Within ML-DFT-r2SCAN, a neutral gallium monovacancy (V_Ga) in ZrGa8C7 (R-3m) (in the gallium-rich limit) is found to have an energy of formation of 2.2 eV. Within ML-DFT-HSE06, a neutral O vacancy in Ag2MgGeO4 (Pc) (O-rich) is found to have an energy of formation of 3.1 eV. A neutral S vacancy in LuSc7In24S48 (R3) (S-rich) was studied in ML-r2SCAN+rVV10, where its energy of formation equals 2.2 eV. A neutral manganese monovacancy (V_Mn) in Mn2Pd3Ag (P4/mmm) (in the manganese-rich limit) was studied in ML-DFT-r2SCAN, where its energy of formation equals 2.0 eV. A neutral zinc monovacancy (V_Zn) in LaCo2ZnNi (Cmcm) (in the zinc-rich limit) was studied in ML-DFT-r2SCAN, where its energy of formation equals 1.5 eV. Within ML-DFT-r2SCAN, a neutral tellurium monovacancy (V_Te) in ScIrTe4 (P2/c) (in the tellurium-rich limit) is found to have an energy of formation of 1.5 eV. A neutral gallium monovacancy (V_Ga) in Zn2Ga2S5 (C2) (in the gallium-rich limit) was studied in ML-DFT-r2SCAN, where its energy of formation equals 4.8 eV. Within ML-r2SCANh, a neutral sulfur monovacancy (V_S) in Na2Er2Sn5S10 (R-3m) (in the sulfur-rich limit) is found to have an energy of formation of 1.8 eV. A neutral O vacancy in Mg3V2O8 (Cmce) (O-rich) was studied in ML-DFT-r2SCAN, where its energy of formation equals 5.5 eV. A neutral nitrogen monovacancy (V_N) in Al35WN36 (P3m1) (in the nitrogen-rich limit) was studied in ML-DFT-r2SCAN, where its energy of formation equals 4.0 eV. Within ML-DFT-r2SCAN, a neutral aluminum monovacancy (V_Al) in Sr2Ce2Al9Zn (I-42m) (in the aluminum-rich limit) is found to have an energy of formation of 1.2 eV. A neutral S vacancy in In2S3 (Cc) (S-rich) was studied in ML-r2SCANh, where its energy of formation equals 1.4 eV.